Properties predicted by machine learning for possibly hypothetical materials (not calculations).

Ta4PtSc2 (R-3m, rhombohedral), (11-20) facet
functional: ML-DFT (r2SCAN)
work function: 4.19 eV

TiRu2P3 (Pmn2_1, orthorhombic), (110) facet
functional: ML-r2SCAN+rVV10
work function: 4.94 eV

ZnGa2Pb3 (Cmmm, orthorhombic), (100) facet
functional: ML-DFT (r2SCAN)
work function: 3.99 eV

Ca3Sn2Bi2 (Cmmm, orthorhombic), (151) facet
functional: ML-DFT (PBEsol)
work function: 3.60 eV

Cu3AsTe (P21/m), (001) surface
functional: ML-DFT (r2SCAN)
work function: 4.97 eV

YCo2SiC (Cmcm, orthorhombic), (112) facet
functional: ML-DFT (r2SCAN)
work function: 3.99 eV

Nd3SnN (Pm-3m, cubic), (310) facet
functional: ML-r2SCAN+rVV10
work function: 2.80 eV

NaGe3Te4 (Cmmm, orthorhombic), (131) facet
functional: ML-r2SCAN+rVV10
work function: 4.57 eV

Re16CuB24 (P-3m1, trigonal), (10-11) facet
functional: ML-DFT (r2SCAN)
work function: 4.93 eV

IrAuSb4 (P2_1/c, monoclinic), (20-1) facet
functional: ML-DFT (r2SCAN)
work function: 4.67 eV

Ti4Nb3Si3Pd (P4_2/mmc, tetragonal), (102) facet
functional: ML-DFT (r2SCAN)
work function: 3.97 eV

Y2VIn17Ni6 (I-4m2, tetragonal), (116) facet
functional: ML-DFT (r2SCAN)
work function: 4.13 eV

Mg2Rh3Sb (Cmmm, orthorhombic), (041) facet
functional: ML-DFT (r2SCAN)
work function: 3.98 eV

Zr3Cr2Fe3Co8 (Pmm2, orthorhombic), (100) facet
functional: ML-DFT (r2SCAN)
work function: 4.22 eV

RhPdGe2 (Pmn2_1, orthorhombic), (122) facet
functional: ML-DFT (r2SCAN)
work function: 4.67 eV

Nb5In3Ni (R3m, rhombohedral), (01-12) facet
functional: ML-DFT (r2SCAN)
work function: 4.31 eV